ML-r2SCAN+rVV10 predicts that Si₂S₃ [Pnma, No. 62] has a mean lattice thermal conductivity with one isotope of each element at 300 K by the Boltzmann equation in r2SCAN of 6.9 W/(m K).

ML-r2SCAN+rVV10 gives In₂Ge₆Te₃S₅ [Pm, No. 6] (at T = 300 K) an isotopically pure lattice thermal conductivity of 1.44 W/(m K).

ML-DFT (r2SCAN) gives Y₂GaN₃ [C2/c, No. 15] (at T = 300 K) an isotopically pure lattice thermal conductivity of 2.77 W/(m K).

ML-DFT (r2SCAN) predicts that NaMgAlMo3O12 [Pna21] (temperature: 300) has a mean lattice thermal conductivity with one isotope of each element at 300 K by the Boltzmann equation in r2SCAN of 0.92 W/(m K).

ML-DFT (r2SCAN) predicts that CsBi(CO₃)₂ [P2₁, No. 4] (at T = 300 K) has an isotopically pure lattice thermal conductivity of 0.69 W/(m K).

ML-DFT (r2SCAN) predicts that Sr₃InN₃ [P6₃/m, No. 176] (at T = 300 K) has an isotopically pure lattice thermal conductivity of 4.3 W/(m K).

ML-DFT (r2SCAN) gives CsCoClO₁₀ [Cmmm, No. 65] (at T = 300 K) an isotopically pure lattice thermal conductivity of 1.31 W/(m K).

ML-r2SCAN+rVV10 gives Al5Ga5Ag2Te16 [R-3m] (at 300 K) an isotopically pure lattice thermal conductivity of 0.98 W/(m K).

ML-DFT (r2SCAN) predicts that SiB₄CP₄ [R3m, No. 160] (temperature: 300) has a mean lattice thermal conductivity with one isotope of each element at 300 K by the Boltzmann equation in r2SCAN of 295 W/(m K).

ML-r2SCAN+rVV10 gives LaAs2Se4 [P1] a mean lattice thermal conductivity with one isotope of each element at 300 K by the Boltzmann equation in r2SCAN of 0.68 W/(m K).

ML-r2SCAN+rVV10 gives RbCuAu₂S₂ [C2/m, No. 12] (at T = 300 K) an isotopically pure lattice thermal conductivity of 0.86 W/(m K).

ML-DFT (r2SCAN) gives CsNaPrTaO₅ [P1, No. 1] (at T = 300 K) an isotopically pure lattice thermal conductivity of 1.87 W/(m K).